Estimates for ideal, clean interfaces

Ta2Ni(110) [I4/mcm]/Cs2O(0001) [R-3m] was studied in surrogate r²SCAN+rVV10 (remark: this method failed a lab check: work of separation), where its work of interfacial separation equals 0.64 J m⁻².
Within surrogate r²SCAN+rVV10, the Cu(111)/LaGaO3(120) interface (remark: this method failed a lab check: a work of adhesion's change between two substrates) is found to have a work of separation (WoS) of 1.1 J m⁻².
Pm(0001) [P63/mmc]/As2Te3(100) [C2/m] was studied in surrogate r²SCAN+rVV10 (remark: this method failed a lab check: work of separation), where its work of interfacial separation equals 2.41 J m⁻².
Mo3Si(100) [Pm-3n]/CoSi(100) [P213] was studied in surrogate r²SCAN+rVV10, where its work of interfacial separation equals 3.75 J m⁻².